ML-r²SCAN gives NaSiSe2 (P42/n, No. 86) a conduction-band effective mass of 0.69 mₑ.